Properties predicted by machine learning for real and hypothetical materials:

According to ML-HSE06 + spin-orbit coupling, the interface of Zn0.5625Mg0.4375Se with GaAs (substrate: GaAs(001)) (remark: this method failed a lab check) has an electron barrier from the first layer into the second of -0.21 eV.